W3Hf on amorphous SiO2 by ML-r²SCAN (remark: a learned potential made the glass; this method failed a lab check) → effective work function 3.94 eV
a-ZrO2/crystalline CrMo interface by ML-r²SCAN (remark: a learned potential made the glass; this method failed a lab check) → effective work function 3.89 eV
a-HfO2/Hf3Co interface by ML-r²SCAN (remark: a learned potential made the glass; this method failed a lab check) → effective work function 3.48 eV
a-Al2O3/Sc3Tl interface by ML-r²SCAN (remark: a learned potential made the glass; this method failed a lab check) → effective work function 3.47 eV
a-ZrO2/crystalline NbC interface by ML-r²SCAN (remark: a learned potential made the glass; this method failed a lab check) → effective work function 4.02 eV
a-HfSiO4/crystalline Ta3Ni interface by ML-r²SCAN (remark: a learned potential made the glass; this method failed a lab check) → effective work function 4.16 eV
a-Al2O3/crystalline VWC2 interface by ML-r²SCAN (remark: a learned potential made the glass; this method failed a lab check) → effective work function 4.27 eV
a-Al2O3/HfMg interface, with 2 interfacial O atoms per nm² by ML-r²SCAN (remark: a learned potential made the glass; this method failed a lab check) → effective work function 3.42 eV
a-Al2O3/CoCr interface by ML-r²SCAN (remark: a learned potential made the glass; this method failed a lab check) → effective work function 4.24 eV
a-Al2O3/crystalline Ti3Zr interface by ML-r²SCAN (remark: a learned potential made the glass; this method failed a lab check) → effective work function 3.59 eV
a-HfO2/AgW interface by ML-r²SCAN (remark: a learned potential made the glass; this method failed a lab check) → effective work function 3.86 eV
crystalline Hf3WN4 on amorphous Al2O3 by ML-r²SCAN (remark: a learned potential made the glass; this method failed a lab check) → effective work function 4.87 eV